Surrogate-model predictions for real and hypothetical materials (not first-principles results).

When SrCa3Th4Sb4 (P4/nmm) is calculated with ML-r2SCAN+rVV10, the reflectivity for light of wavelength 450 nm is 37.8 %.
We ran ML-r2SCAN meta-GGA on Ti2MnPd (P4/mmm) and found that its reflectivity for light of wavelength 450 nm is 53.5 %.
We ran ML-r2SCAN meta-GGA on V5Nb4Zn (P4/mmm) and found that its reflectivity for light of wavelength 450 nm is 53.9 %.
We ran ML-r2SCAN meta-GGA on NbCu4Zn (P4/mmm) and found that its reflectivity for light of wavelength 450 nm is 48.4 %.
We ran ML-r2SCAN meta-GGA on Nb4NiC (I422) and found that its reflectivity for light of wavelength 450 nm is 53.3 %.
We ran ML-r2SCAN meta-GGA on La2MgRh2 (C2/c) and found that its reflectivity for light of wavelength 450 nm is 50.0 %.
We ran ML-r2SCAN meta-GGA on Sc3Cu2V7 (R-3m) and found that its reflectivity for light of wavelength 450 nm is 55.9 %.
We ran ML-r2SCAN meta-GGA on NbMnIrAl (F-43m) and found that its reflectivity for light of wavelength 450 nm is 59.2 %.
When Ag4BiSb (F-43m) is calculated with ML-r2SCAN meta-GGA, the reflectivity for light of wavelength 450 nm is 61.4 %.
We ran ML-r2SCAN meta-GGA on O3AuC (Cmcm) and found that its reflectivity for light of wavelength 450 nm is 13.0 %.
We ran ML-r2SCAN meta-GGA on Ca4PdSi3 (Pmm2) and found that its reflectivity for light of wavelength 450 nm is 41.5 %.
When Zr6SbBi2 (P-62m) is calculated with ML-r2SCAN meta-GGA, the reflectivity for light of wavelength 450 nm is 41.5 %.
We ran ML-r2SCAN meta-GGA on Hf6Ti3IrRu2N3 (P4/mmm) and found that its reflectivity for light of wavelength 450 nm is 47.1 %.
When Zn5LaBi (P4/mmm) is calculated with ML-r2SCAN meta-GGA, the reflectivity for light of wavelength 450 nm is 66.2 %.
When Ti3NbCuAg3Se6S2 (P21/m) is calculated with ML-r2SCAN+rVV10, the reflectivity for light of wavelength 450 nm is 34.4 %.
We ran ML-r2SCAN meta-GGA on Zr3PtAu2In3 (P-62m) and found that its reflectivity for light of wavelength 450 nm is 49.1 %.
When Ba2Ag4GeSn3 (P-4m2) is calculated with ML-r2SCAN meta-GGA, the reflectivity for light of wavelength 450 nm is 37.2 %.
We ran ML-r2SCAN meta-GGA on Y4Mg4GaPt (Pmma) and found that its reflectivity for light of wavelength 450 nm is 53.9 %.
When Mg2PaNiIrAu (P4/mmm) is calculated with ML-r2SCAN meta-GGA, the reflectivity for light of wavelength 450 nm is 51.8 %.
When FeSi6Sn (P4/mmm) is calculated with ML-r2SCAN meta-GGA, the reflectivity for light of wavelength 450 nm is 56.2 %.
When PtRh2Ir (Ama2) is calculated with ML-r2SCAN meta-GGA, the reflectivity for light of wavelength 450 nm is 75.3 %.
When Mn2Al5Co (P21/m) is calculated with ML-r2SCAN meta-GGA, the reflectivity for light of wavelength 450 nm is 49.0 %.
We ran ML-r2SCAN meta-GGA on ScTeAl2 (P4/mmm) and found that its reflectivity for light of wavelength 450 nm is 52.9 %.
We ran ML-r2SCAN meta-GGA on La2MnTi4Si3 (P-4m2) and found that its reflectivity for light of wavelength 450 nm is 48.8 %.
We ran ML-r2SCAN meta-GGA on TcAu2Tl5 (Pm-3n) and found that its reflectivity for light of wavelength 450 nm is 58.6 %.
We ran ML-r2SCAN meta-GGA on SrAg2Zn4 (Cmmm) and found that its reflectivity for light of wavelength 450 nm is 69.9 %.
When AgSn2Se3Rh (R-3m) is calculated with ML-r2SCAN+rVV10, the reflectivity for light of wavelength 450 nm is 44.8 %.
When Ti3RuAl2 (P4/mmm) is calculated with ML-r2SCAN meta-GGA, the reflectivity for light of wavelength 450 nm is 52.7 %.
When Mn2Zn6CrSb3 (C2) is calculated with ML-r2SCAN meta-GGA, the reflectivity for light of wavelength 450 nm is 55.3 %.
When Sc6Au5Ir (Cmmm) is calculated with ML-r2SCAN meta-GGA, the reflectivity for light of wavelength 450 nm is 27.8 %.
When Mn3TeMoRh12W3 (P-4) is calculated with ML-r2SCAN meta-GGA, the reflectivity for light of wavelength 450 nm is 61.6 %.
We ran ML-r2SCAN meta-GGA on Ra3FeCu2P6Pd3 (I-4m2) and found that its reflectivity for light of wavelength 450 nm is 34.3 %.